Surrogate-model predictions

* HfO2 (space group Pca21), N on O's site next to P on Hf's site: ML-hybrid DFT (HSE06) binding energy (positive if they attract) (N_O(+5) + P_Hf(+1) → N_O–P_Hf(+6)) 1.41 eV